Be2Sn2SbP3 [C2] by ML-r²SCAN -> ε_∞ 12
LaCo3O6 [Cmcm] by ML-HSE06 -> ε_∞ 5.0
Li8H6S3O3F2 [P21/m] by ML-HSE06 -> ε_∞ 2.6
CsZn2Cl5 [C2221] by ML-r²SCAN -> ε_∞ 2.7
Ac3Ga5O12 [Cm] by ML-r²SCAN -> ε_elec from r2SCAN 3.7
RbIrPoO6 [P312] by ML-HSE06 -> ε_∞ 5.6
Ca4Ba2Hf5TiO18 [Amm2] by ML-r²SCAN -> ε_∞ 4.3
NiGaCr4S8 [F-43m] by ML-r2SCAN and PBEsol+U -> ε_∞ 12
K2RbYF6 [Fm-3m] by ML-HSE06 -> ε_∞ 1.9
TlSr2Al2F11 [I4/mmm] by ML-PBEsol+U -> ε_∞ 2.3
Y3MgBO7 [Cmcm] by ML-r2SCAN+U and HSE06 -> ε_∞ 3.5
Ca3MgH12S4 [Ibam] by ML-r²SCAN -> ε_elec from r2SCAN 3.4